ML-r²SCAN gives amorphous Ti-Al-Si-O (cation ratio Ti:Al:Si = 39:36:25) (remark: a learned potential made the glass) a low-frequency dielectric constant of 11.1. ML-r²SCAN gives amorphous Zn-Ge-In-O (cation ratio Zn:Ge:In = 63:28:9) (remark: a learned potential made the glass) a low-frequency dielectric constant of 11.8. ML-r²SCAN gives amorphous IGTO (In:Ga:Sn = 43:36:21) (remark: a learned potential made the glass) a low-frequency dielectric constant of 14.4. ML-r²SCAN predicts that amorphous La23.3Al19O46.2N11.5 (remark: a learned potential made the glass) has a low-frequency dielectric constant of 19.7. ML-r²SCAN gives silver-gallium-germanium glass (47 at.% Ag, 45 at.% Ga and 8 at.% Ge) (remark: a learned potential made the glass) a low-frequency dielectric constant of 19.8. ML-r²SCAN gives amorphous Bi-Si-Ba-O (cation ratio Bi:Si:Ba = 54:31:15) (remark: a learned potential made the glass) a low-frequency dielectric constant of 16.7. ML-r²SCAN predicts that amorphous Ba54Al46 oxide (remark: a learned potential made the glass) has a low-frequency dielectric constant of 13.0. ML-r²SCAN gives amorphous Hf/La-doped SiO2 (9 cation % Hf and 4 cation % La) (remark: a learned potential made the glass) a low-frequency dielectric constant of 4.99. ML-r²SCAN predicts that amorphous Ge43Zr7S37Te13 (remark: a learned potential made the glass) has a low-frequency dielectric constant of 21.5. ML-r²SCAN gives amorphous Si47Al26N15Mo12 oxide (remark: a learned potential made the glass) a low-frequency dielectric constant of 5.56. ML-r²SCAN gives amorphous Ge78Al22 oxynitride with 55% N (remark: a learned potential made the glass) a low-frequency dielectric constant of 10.2. ML-r²SCAN gives amorphous Si67C14H8N11 at 2.263 g/cm³ (remark: a learned potential made the glass) a low-frequency dielectric constant of 14.4. ML-r²SCAN gives amorphous Nb-Ga-Ba-O (cation ratio Nb:Ga:Ba = 46:45:9) (remark: a learned potential made the glass) a low-frequency dielectric constant of 14.6. ML-r²SCAN predicts that amorphous Si-Sn-Ta-O (cation ratio Si:Sn:Ta = 62:20:18) (remark: a learned potential made the glass) has a low-frequency dielectric constant of 6.74. ML-r²SCAN predicts that amorphous Zr-Ti-Hf-Lu-O (cation ratio Zr:Ti:Hf:Lu = 34:27:26:13) (remark: a learned potential made the glass) has a low-frequency dielectric constant of 22.0. ML-r²SCAN predicts that amorphous Ge-Ta-Hf-Sr-O (cation ratio Ge:Ta:Hf:Sr = 44:43:8:5) (remark: a learned potential made the glass) has a low-frequency dielectric constant of 11.8. ML-r²SCAN predicts that amorphous Si0.472C0.202N0.326:H (11 at.% H, mass density 2.811 g cm⁻³) (remark: a learned potential made the glass) has a low-frequency dielectric constant of 9.2. ML-r²SCAN gives amorphous bismuth-silicon-phosphorus (41 at.% Bi, 52 at.% Si and 7 at.% P) (remark: a learned potential made the glass) a low-frequency dielectric constant of 20.8. ML-r²SCAN predicts that amorphous Zr-doped ZnO (8 cation % Zr) (remark: a learned potential made the glass) has a low-frequency dielectric constant of 13.5. ML-r²SCAN gives amorphous Ba-Hf-Al-O (cation ratio Ba:Hf:Al = 41:36:23) (remark: a learned potential made the glass) a low-frequency dielectric constant of 13.8. ML-r²SCAN gives amorphous Al77K15Mg8 oxide (remark: a learned potential made the glass) a low-frequency dielectric constant of 7.9. ML-r²SCAN predicts that amorphous Al13.8Hf12Si10.6O59.2N4.5 (remark: a learned potential made the glass) has a low-frequency dielectric constant of 10.2. ML-r²SCAN predicts that amorphous Sn56In31Ga13 oxide (remark: a learned potential made the glass) has a low-frequency dielectric constant of 14.8. ML-r²SCAN predicts that amorphous Co53Bi47 oxynitride with 64% N (remark: a learned potential made the glass) has a low-frequency dielectric constant of 23.0. ML-r²SCAN gives amorphous Zr-Pb-Nb-O (cation ratio Zr:Pb:Nb = 51:27:22) (remark: a learned potential made the glass) a low-frequency dielectric constant of 23.4. ML-r²SCAN predicts that amorphous Ge23Te58Se19 (remark: a learned potential made the glass) has a low-frequency dielectric constant of 20.6. ML-r²SCAN predicts that amorphous Zr69La21Y10 oxide (remark: a learned potential made the glass) has a low-frequency dielectric constant of 23.7. ML-r²SCAN gives amorphous zirconium-silicon-oxygen-hydrogen (31 at.% Zr, 44 at.% Si, 7 at.% O and 18 at.% H, mass density 2.064 g cm⁻³) (remark: a learned potential made the glass) a low-frequency dielectric constant of 16.7. ML-r²SCAN predicts that amorphous Ga-doped Ta2O5 (16 cation % Ga) (remark: a learned potential made the glass) has a low-frequency dielectric constant of 16.7. ML-r²SCAN gives amorphous Zn61Ti39 at 2.467 g/cm³ (remark: a learned potential made the glass) a low-frequency dielectric constant of 17.5. ML-r²SCAN gives amorphous In-Bi-Te-O (cation ratio In:Bi:Te = 47:34:19) (remark: a learned potential made the glass) a low-frequency dielectric constant of 20.1. ML-r²SCAN predicts that amorphous Ti56C44 oxide (remark: a learned potential made the glass) has a low-frequency dielectric constant of 15.1.